## TaRh5Mg4 in P4/mmm, no. 123
ML-DFT (r2SCAN) results
elastic constant (C12): 115 GPa

## AgNiHfSbO6 in F-43m
ML-DFT (r2SCAN) results
distance to the next valence band: 0.000 eV

## TiMn6Co6 in P6/mmm, no. 191
ML-DFT (r2SCAN) results
vibrational free energy (298 K): -3 meV/atom

## Ca2La5Sc in I4/mmm, no. 139
ML-DFT (r2SCAN) results
interband ε2 (1.25 eV): 35.7